BaO-terminated BaSnO₃(001)–Sc(0001) interface by ML-r²SCAN+rVV10 with HSE06 band edges -> φBn -0.74 eV
Rh(001) on YAlO3(001) (orthorhombic perovskite structure) by ML-r²SCAN+rVV10 with HSE06 band edges -> φBn 3.89 eV
SrF₂(110)–Ir(001) interface by ML-r²SCAN+rVV10 with HSE06 band edges -> φBn 4.50 eV
MgTiO₃(101̄4)–Rh(001) interface by ML-r²SCAN+rVV10 with HSE06 band edges -> φBn 1.55 eV